Predictions of a model fitted to DFT for materials that may not exist (not calculations)

Calculations on rhombohedral LaTlTe$_2$ (No. 166) with ML-r2SCAN+rVV10 yield an ab-plane hole mass of 0.36 m_e.